Machine-learning estimates, not calculations

{"compound": "Fe(110)/TaC(100) interface", "method": "estimated r²SCAN+rVV10", "work of separation (WoS) [J m⁻²]": 3.11}
{"compound": "I4/mmm HfH2(101) on Fm-3m LuS(100)", "method": "estimated r²SCAN+rVV10", "work of separation (WoS) [J m⁻²]": 1.24}
{"compound": "P63/mmc Cd(10-11) on Fm-3m Pd(110)", "method": "estimated r²SCAN+rVV10", "work of separation (WoS) [J m⁻²]": 3.56}
{"compound": "ScPt3(110)/Gd2BiO2(001) interface", "method": "estimated r²SCAN+rVV10", "work of separation (WoS) [J m⁻²]": 3.77}